Machine-learning estimates, not calculations

Calculations on orthorhombic ScGe(010) covered by orthorhombic CaAg(010) with surrogate r²SCAN+rVV10 yield a work of separation (WoS) of 1.28 J/m².